Neural-network predictions for known or invented materials

Formula  Space group  Case  Functional  Remark  Result
amorphous Y₀.₅₃P₀.₄₇O₀.₇₈₈N₀.₇₈₈  -  -  ML-r2SCAN with HSE06's shift  a learned potential made the glass; this method failed a lab check  estimated Tauc gap 4.27 eV
Cu2ZnSiS4  Pmn21  Y on Zn's site  ML-hybrid DFT (HSE06)  further charges may be stable  transition level above valence band (+1/0) 2.19 eV
Cs₃Nb₂O₇Rb  C2/m  -  ML-DFT (r2SCAN)  -  estimated band gap 4.70 eV
CuLu₂O₆Ti  Pmc2₁  -  ML-DFT (r2SCAN)  -  estimated band gap 1.06 eV
Cr  P6₃/mmc  dilute Ba impurity  ML-DFT (r2SCAN)  -  heat of solution from its element 6.55 eV
Co₃Hf₅Si  P6₃/mcm  (0001) surface plane  ML-DFT (PBEsol)  -  surface energy 2.10 J/m2
cubic lanthanum monoselenide (100) on cubic aluminum arsenide (110)  -  -  ML-r2SCAN+rVV10 with HSE06 band edges  this method failed a lab check  electron barrier 0.80 eV
Cs₂Hg₃At₈·H₂S  Cm  -  ML-r2SCAN+rVV10  without LO-TO splitting  highest zone-center phonon frequency 1879 cm-1
Al₄Sn₂Sr₃  P-62m  -  ML-DFT (r2SCAN)  -  formation energy -0.40 eV/atom
YGaS2  R3m  -  ML-r2SCAN+rVV10  -  mean electron effective mass 0.60 m_e
R-3m Bi2Se3(0001) on I4/mmm Ba3In2O6(001)  -  -  ML-r2SCAN+rVV10  this method failed a lab check  work of separation 0.34 J/m²
aluminum arsenide/Ga₀.₈₇₅In₀.₁₂₅P heterostructure, coherently strained to (110)-oriented GaAs  -  -  ML-HSE06 + spin-orbit coupling  this method failed a lab check  hole barrier from the first layer into the second -0.20 eV
Al₈Ge₃O₂₄Si₃  I4/m  -  ML-DFT (r2SCAN)  -  estimated band gap 4.91 eV
HCo(SCN)4  I-4  -  ML-DFT (r2SCAN)  -  mean electron effective mass 6.2 m_e
amorphous Al₀.₈Ca₀.₂O₁.₄ on 4H-SiC  -  -  ML-r2SCAN with hybrid band edges  a learned potential made the glass; this method failed a lab check  electron barrier 0.87 eV
CoIr₂NiO₆  P1  (010) surface plane  ML-r2SCAN+U  -  ionization energy 5.37 eV